Predictions of a model fitted to DFT for known or invented materials (not calculations):

ML-r2SCAN gives YKF5 [P-1] an estimated band gap of 2.35 eV.
ML-r2SCAN+D3 gives amorphous As58Se32Te5Ga5 (remark: a learned potential made the glass) a formation energy of -0.01 eV/atom.
ML-r2SCAN with HSE06 band edges gives MoRh3 on AlGaN2(10-10) (remark: this method failed a lab check) an electron barrier of 2.17 eV.
ML-HSE06+SOC predicts that AlP0.25Sb0.75/In0.0625Al0.9375Sb on GaSb(001) (remark: this method failed a lab check) has a hole barrier from the first layer into the second of -0.16 eV.